# Values estimated by a neural network (not calculations)

[ML-r2SCAN] BeTe (001)/NbCr2 interface: specific interface energy γ_i = 1.20 J m⁻²
[ML-r2SCAN] 6H-SiC (0001)/LaZn interface: specific interface energy γ_i = 1.37 J m⁻²
[ML-r2SCAN] F-terminated diamond (111)/IrO2 interface: specific interface energy γ_i = -4.75 J m⁻²
[ML-r2SCAN] WN on InGaAs2(001): specific interface energy γ_i = -0.84 J m⁻²
[ML-r2SCAN] Ga2AsP (110)/Sc3CoC4 interface: specific interface energy γ_i = -0.01 J m⁻²
[ML-r2SCAN] CdSe (000-1)/RuO2 interface: specific interface energy γ_i = 0.16 J m⁻²
[ML-r2SCAN] ZnTe (001)/HfOs interface: specific interface energy γ_i = 1.08 J m⁻²
[ML-r2SCAN] V3Sn on c-BN(110): specific interface energy γ_i = 3.18 J m⁻²